1. ZnTi2Sn2O7 (C2/c, monoclinic), aluminum atom occupying a titanium lattice site (AlTi): ML-r²SCAN with HSE06 band edges (remark: further charges may be stable) transition level above valence band (0/-1) 0.82 eV
2. V3Sb in contact with GaN(000-1): ML-r²SCAN with HSE06 band edges (remark: this method failed a lab check) electron barrier 0.75 eV
3. Ni2Si in contact with AlN(10-10): ML-r²SCAN with HSE06 band edges (remark: this method failed a lab check) electron barrier 2.71 eV
4. Ca5(BO3)3Br (C2221, orthorhombic): ML-HSE06 electronic permittivity 2.87
5. interface of AlxGa1−xAs (x = 0.5625) with AlAs1−xPx (x = 0.4375) on a (001) InP substrate: ML-HSE06 + SOC (remark: this method failed a lab check) hole barrier from the first layer into the second 0.34 eV
6. Ba4GaCBi (Cmcm, orthorhombic), (110) slab: ML-r2SCAN work function 2.06 eV
7. TeAs (I4mm, tetragonal): ML-r2SCAN plasma energy in r2SCAN 7.79 eV
8. NaAl3ZnTe2Se4 (P-4m2, tetragonal): ML-r2SCAN hole mass 1.03 m_e
9. Zn4Ga5Al2 (C2/m, monoclinic), (001) slab: ML-r2SCAN surface energy 0.59 J/m2
10. CrCo2Ga in contact with 6H-SiC(0001): ML-r2SCAN interface energy 2.25 J/m²
11. VCu2Ge2 (I4/mmm, tetragonal), (116) slab: ML-r2SCAN work function 4.57 eV
12. Lu6Zn3Pb4S22 (P1), neutral S vacancy, S-rich: ML-r²SCANh formation energy -0.15 eV
13. BaSrTiZn2N4 (P42/mcm): ML-r²SCAN+rVV10 hole mass 1.09 m_e
14. SiAsSe (C2, monoclinic): ML-r2SCAN electronic permittivity by r2SCAN 7.45
15. AgTiScS4 (Imma): ML-r2SCAN mean electron effective mass 0.47 m_e
16. YSc4Se6 (P-3m1, trigonal): ML-HSE06+D3 predicted band gap 0.00 eV